Surrogate-model predictions for possibly hypothetical materials (not calculations)

According to ML-r²SCAN+rVV10, amorphous Zn42S36Mg22 oxide (remark: a learned potential made the glass) has a volumetric mass density of 3.82 g/cm³.